Machine-learning estimates, not calculations

Formula & Symmetry & System & Functional & Result \\
\hline
cubic BAs & - & B-site vacancy neighboring antisite As on the B sublattice & ML-HSE & binding energy (positive if they attract) (between neutral defects) 2.47 eV \\
rutile GeO$_{2}$ & P4$_{2}$/mnm & Te replacing O neighboring Si replacing Ge & ML-estimated HSE & binding energy (positive if they attract) (Si_Ge(0) + Te_O(+2) → Si_Ge–Te_O(+2)) 0.34 eV \\